Estimates, from a fitted model

# ML-estimated elastic constant C11 [GPa]; ML-estimated Debye temperature [K]; ML-estimated rigidity [gigapascals]; ML-estimated mean atomic volume [Å³ per atom]
CaKF3 is 111 420 28.1 16.75
LaSc (Im-3m) is 57 200 19.9 31.1
Ce0.53Gd0.47 is 44.3 150 16.9 33.4
Zn5P3O12F is 146 450 40.0 11.55
RhPt5Sb2 is 249 210 51 16.21
Ho2Mn2SiO9 is 279 500 78 11.28
Ca2.97Mg0.03Fe1.96Al0.04Si3O12 is 284 720 89 10.95
Hf3RbI12Br is 23.2 100 6.5 40.6
PtEu4Cl6O2 is 79 210 20.5 23.0
CaIn0.8Al0.2Au is 100 210 25.5 23.2
tetragonal ZnH1.9F0.1 (P4_2/mnm) is 44.0 330 16.5 10.82
Ag3F7 is 56 220 15.1 13.86
V2Al is 237 540 85 14.24
KBr0.15F0.85 is 55 290 14.4 22.0
cubic VZrPd (Im-3m) is 194 270 45.9 17.01
CdZrF6 is 61 260 18.6 17.51
NiPtMo is 411 380 115 13.68
Dy2Zr2O7 is 313 520 92 13.15
Fe3CdNaF12 is 95 360 26.6 13.14
Sn0.835Ge0.1474Te is 85 190 18.5 31.1
TlAlNaF5 is 77 290 21.9 14.45
IrFeO3 is 361 430 78 10.40
Ca0.74Mg0.08Al1.89Fe0.18Bi0.1O4 is 179 570 56 12.14
GaS0.2Se0.8 is 106 220 19.4 23.7
Na3Y3MgAs2F24 is 70 330 19.5 13.84
Mo3Sb4.4Te2.6 is 164 270 57 23.0
NbSbAu is 189 210 43.8 19.70
Ba5P3O12F is 107 360 33.4 16.16